Compound & Space group & Functional & Estimated E$_{gap}$ [eV] \\
\hline
orthorhombic GeIr$_{3}$S$_{2}$ & Immm & ML-r²SCAN & 0.0 \\
tetragonal RhTa$_{5}$W$_{4}$ & P4/mmm & ML-r²SCAN & 0.0 \\
rhombohedral Ge$_{3}$In$_{3}$La$_{3}$N$_{8}$Th$_{2}$ & R$\bar{3}$ & ML-r²SCAN & 0.2 \\
Al2S2Se & Cc & ML-r²SCAN & 3.0 \\
tetragonal Na$_{4}$Se$_{4}$Sn & P$\bar{4}$2$_{1}$c & ML-r²SCAN & 2.1 \\
Sr2Pt9Ge3 & C2/c & ML-r²SCAN & 0.0 \\
tetragonal Al$_{5}$AuNi$_{14}$Ta$_{3}$ & I4$_{1}$/amd & ML-r²SCAN & 0.0 \\
monoclinic ordered SrSe$_{0.25}$S$_{0.75}$ & C2/m & ML-r2SCAN+rVV10 & 2.7 \\